compound, symmetry, functional, remark, result
Ti6GeNi, P-6m2, ML-DFT (r2SCAN), -, resistivity times mean free path along worst axis 32.3 ×10⁻¹⁶ Ω m²
"germanium-antimony-tellurium-selenium glass (58 at.% Ge, 8 at.% Sb, 10 at.% Te and 24 at.% Se)", -, ML-r²SCAN+rVV10, a learned potential made the glass, mean coordination 3.2